SnB2S4 (Aem2), neutral S vacancy, S-rich | ML-r²SCAN | formation energy 2.74 eV